1. CaW/a-Al2O3 interface: ML-DFT-r2SCAN (remark: a learned potential made the glass; this method failed a lab check) effective metal work function 3.28 eV
2. crystalline Hf3AlC4/a-HfO2 interface, interfacial oxygen 2 nm⁻²: ML-DFT-r2SCAN (remark: a learned potential made the glass; this method failed a lab check) effective metal work function 3.47 eV
3. LaZr/a-Al2O3 interface: ML-DFT-r2SCAN (remark: a learned potential made the glass; this method failed a lab check) effective metal work function 3.43 eV
4. largely disordered Sr3Ti/a-HfSiO4 interface: ML-DFT-r2SCAN (remark: a learned potential made the glass; this method failed a lab check) effective metal work function 3.59 eV
5. VRe/a-ZrO2 interface: ML-DFT-r2SCAN (remark: a learned potential made the glass; this method failed a lab check) effective metal work function 4.05 eV
6. crystalline W3AlN4/a-Al2O3 interface: ML-DFT-r2SCAN (remark: a learned potential made the glass; this method failed a lab check) effective metal work function 4.26 eV
7. Ti3Hf/a-ZrO2 interface, interfacial oxygen 4.5 nm⁻²: ML-DFT-r2SCAN (remark: a learned potential made the glass; this method failed a lab check) effective metal work function 3.59 eV
8. crystalline W3HfC4/a-Al2O3 interface: ML-DFT-r2SCAN (remark: a learned potential made the glass; this method failed a lab check) effective metal work function 3.96 eV